Compound; Symmetry; Method; G [GPa]
SrLa2GaSb3; R-3m; ML-DFT-r2SCAN; 26
AsBiSe3; C2/m, #12; ML-DFT-r2SCAN; 11
As2TeZr3; P63/mmc, #194; ML-DFT-r2SCAN; 63
Hf4Cr2PtS6; R-3m; ML-DFT-r2SCAN; 46
CoN9Sn2Th5; Pm, #6; ML-r2SCAN+D4; 55
Ga2KSn2; I4/mmm, #139; ML-r2SCAN+rVV10; 17
Ni5PdSc6; Cmmm, #65; ML-DFT-r2SCAN; 46
As4Ba29Bi6S2Te12; Pm, #6; ML-r2SCAN+rVV10; 17
IrRh2Sn4; R-3m, #166; ML-DFT-r2SCAN; 48
BMgRh; P-62m, #189; ML-DFT-r2SCAN; 85
Rb2MgSnSe4; I-42m; ML-r2SCAN+rVV10; 15
HfMg14In14Cu2Ni; R3; ML-DFT-r2SCAN; 21
GaNb5ZnZr7; P-1, #2; ML-DFT-r2SCAN; 34
Ba3S3SbScTe; P-3, #147; ML-r2SCAN+rVV10; 21
AcAg4Cd; F-43m, #216; ML-DFT-r2SCAN; 26
Bi7O32ReV8; P1, #1; ML-DFT-r2SCAN; 37